According to ML-hybrid DFT (HSE06), fluorine incorporated on the selenium sublattice in SnSe2 (tin(IV) selenide) (P-3m1) (remark: further charges may be stable) has a charge-state transition level (+1/0) referenced to the VBM of 1.29 eV. At the ML-r2SCAN with HSE06 band edges level, O vacancy in C18H15BrO3 (P21) (remark: further charges may be stable) shows a charge-state transition level (+1/0) referenced to the VBM of 0.52 eV.